* N-doped hcp-Co at 750 K: ML-DFT-r2SCAN grain boundary segregation free energy -0.5 eV
* monoclinic LiTcO4 (No. 14): ML-DFT-r2SCAN effective mass of electrons 8 m_0
* InAlN (6.25% In)–InAlN (12.5% In) heterointerface (substrate: Al0.1875Ga0.8125N(10−10)): ML-HSE06+SOC (remark: this method failed a lab check) conduction-band offset (In0.125Al0.875N minus In0.0625Al0.9375N) -0.3 eV
* glassy SiBZrON (21.7 at.% Si, 14.4 at.% B, 1.9 at.% Zr, 48.3 at.% O and 13.6 at.% N): ML-r2SCAN with HSE06's shift (remark: a learned potential made the glass; this method failed a lab check) estimated Tauc optical gap 4.9 eV
* monoclinic K4Cd3Ag2O6 (No. 14): ML-DFT-r2SCAN hole effective mass 4 m_0
* amorphous Sb24Ge11Se54Te11: an ML model of a learned potential dens. 4.9 g cm⁻³
* trigonal GaLaV2O8 (No. 164), (0001) surface plane, from the bulk band edges: ML-DFT-r2SCAN VBM depth below vacuum 6.7 eV
* FeGeTe (C2/m), (20-5) surface: ML-DFT-r2SCAN adsorption energy of CO calculated with the r²SCAN functional -0.8 eV
* tetragonal Sc6ZrN7 (No. 139): ML-DFT-r2SCAN intrinsic resistivity at 300 K 17 μΩ·cm
* monoclinic LiPa2TaO8 (No. 3), (120) surface plane: ML-DFT-r2SCAN surface formation energy 1.0 J m-2
* glassy magnesium aluminum silicon tantalum oxide (Al/(Mg+Al+Si+Ta) = 0.22, Si/(Mg+Al+Si+Ta) = 0.16, Ta/(Mg+Al+Si+Ta) = 0.15): ML-DFT-HSE06 (remark: a learned potential made the glass) estimated band gap Eg including band-tail states 5.2 eV
* hexagonal Sc3TiW2C5 (No. 188): ML-DFT-r2SCAN estimated band gap Eg 0.0 eV
* amorphous As4N41Te49Se6: ML-r2SCAN with HSE06's shift (remark: a learned potential made the glass; this method failed a lab check) estimated Tauc optical gap 1.1 eV
* tetragonal TaNb6Pd (No. 139): ML-DFT-r2SCAN plasma frequency 5.0 eV
* cubic MgCd3Te4 (No. 215): ML-DFT-r2SCAN r2SCAN electronic dielectric constant 6.7
* rhombohedral RbLuO2(0001)/hexagonal ZnO(11-20) heterostructure: ML-r2SCAN+rVV10 with HSE06 band edges valence-band offset (RbLuO2 minus ZnO) 2.0 eV
* rhombohedral Cd4SnSi (No. 166): ML-r2SCAN, quasi-harmonic to first order mean linear thermal expansion coefficient at 300 K from r2SCAN 21 10⁻⁶/K
* tetragonal MnNi6Sb (No. 123): ML-DFT-r2SCAN E_form -0.1 eV/atom
* MgCu4As2 (P42/mnm), (110) surface: ML-RPBE OH adsorption energy (RPBE) -0.6 eV
* orthorhombic Rb3GdAl2N9 (No. 36): ML-DFT-r2SCAN (remark: without LO-TO splitting) highest Γ-point phonon frequency 1800 cm⁻¹
* cubic LiBr(100)/trigonal BaMg2Sb2(0001) heterostructure: ML-r2SCAN+rVV10 with HSE06 band edges valence-band offset (LiBr minus BaMg2Sb2) -3.3 eV
* Pb(001) on TiAl-ended Ti3AlN(111) (antiperovskite structure): ML-r2SCAN+rVV10 (remark: this method failed a lab check) separation work 2.1 J m-2
* orthorhombic MgTiCuO4 (No. 74), at 300 K: ML-r2SCAN+U κL (isotopically pure) 8 W/(m K)
* hexagonal SrCu2In (No. 194): ML-DFT-r2SCAN plasma frequency 5.6 eV
* Ga2Mo4O9 (P-3c1): ML-r2SCAN+U shear modulus 78 GPa
* Y2(CO3)3 (I213), N on O's site, in the growth that favours it most: ML-r2SCAN with HSE06 band edges (remark: further charges may be stable) formation energy with the Fermi level at midgap 2.8 eV
* orthorhombic Na3AgCu4O8 (No. 25): ML-r2SCAN+U effective mass of electrons 1.1 m_0
* bilayer ScPSe4: ML-r2SCAN+rVV10 (remark: this method failed a lab check) work of adhesion (Wad) 0.25 J m-2
* ZnS0.5625Se0.125Te0.3125–AlGaAs (12.5% Al) heterointerface (substrate: Al0.5Ga0.5As(001)): ML-HSE06+SOC (remark: this method failed a lab check) valence-band offset (ZnS0.5625Se0.125Te0.3125 minus Al0.125Ga0.875As) -0.5 eV
* monoclinic Ti2V4Al3 (No. 12): ML-DFT-PBEsol shear modulus 56 GPa
* tetragonal LiBiSiS4 (No. 126): ML-r2SCAN+rVV10 K0 33 GPa
* InAs0.5625P0.4375/In0.125Al0.875As0.5625Sb0.4375 on InAs(001): ML-HSE06+SOC (remark: this method failed a lab check) conduction-band offset (In0.125Al0.875As0.5625Sb0.4375 minus InAs0.5625P0.4375) 0.9 eV